Surrogate-model predictions

* monoclinic HfO2, substitutional Ta on the Hf site in the first coordination shell of the Cu_i defect: surrogate HSE06 (remark: shallow levels aren't counted) distance of the -1/-2 level below the conduction band 0.26 eV